Predictions of a model fitted to DFT for possibly hypothetical materials (not simulated directly):

non-crystalline Se-Ge-Te-Sb-Si (25 at.% Ge, 16 at.% Te, 15 at.% Sb and 15 at.% Si, balance Se) was studied in ML-r2SCAN+D3 (remark: a learned potential made the glass), where its formation energy equals -0.05 eV/atom.
non-crystalline S-Se-Sb-Ga (28 at.% Se, 16 at.% Sb and 10 at.% Ga, balance S) was studied in ML-r2SCAN+D3 (remark: a learned potential made the glass), where its formation energy equals -0.17 eV/atom.
non-crystalline silicon scandium oxide (Si₀.₆₅Sc₀.₃₅O₁.₈₂₅) was studied in ML-r2SCAN meta-GGA (remark: a learned potential made the glass), where its formation energy equals -3.14 eV/atom.
Within ML-r2SCAN meta-GGA, amorphous La51As38Y11 oxynitride with 20% N (remark: a learned potential made the glass) is found to have a formation energy of -2.68 eV/atom.
non-crystalline SiScTaMgON (13.5 at.% Si, 10.4 at.% Sc, 9.6 at.% Ta, 5 at.% Mg, 41.2 at.% O and 20.3 at.% N) was studied in ML-r2SCAN meta-GGA (remark: a learned potential made the glass), where its formation energy equals -2.45 eV/atom.
non-crystalline SiLaON (27.2 at.% Si, 9.1 at.% La, 54.8 at.% O and 8.9 at.% N) was studied in ML-r2SCAN meta-GGA (remark: a learned potential made the glass), where its formation energy equals -2.83 eV/atom.
Within ML-r2SCAN+D3, non-crystalline Ga-Se-Te-Ge (38 at.% Se, 12 at.% Te and 9 at.% Ge, balance Ga) (remark: a learned potential made the glass) is found to have a formation energy of -0.45 eV/atom.
Within ML-r2SCAN meta-GGA, non-crystalline aluminum silicon lanthanum oxide (Al₀.₆Si₀.₃La₀.₁O₁.₆₅) (remark: a learned potential made the glass) is found to have a formation energy of -3.13 eV/atom.
non-crystalline SbTe₉ was studied in ML-r2SCAN+D3 (remark: a learned potential made the glass), where its formation energy equals 0.08 eV/atom.
non-crystalline SiNbLaON (24.1 at.% Si, 8.8 at.% Nb, 3.7 at.% La, 39.4 at.% O and 24.1 at.% N) was studied in ML-r2SCAN meta-GGA (remark: a learned potential made the glass), where its formation energy equals -2.19 eV/atom.
amorphous Ge92Mg8 oxynitride with 21% N was studied in ML-r2SCAN meta-GGA (remark: a learned potential made the glass), where its formation energy equals -1.78 eV/atom.
amorphous Si48Sr32Y20 oxide was studied in ML-r2SCAN meta-GGA (remark: a learned potential made the glass), where its formation energy equals -3.27 eV/atom.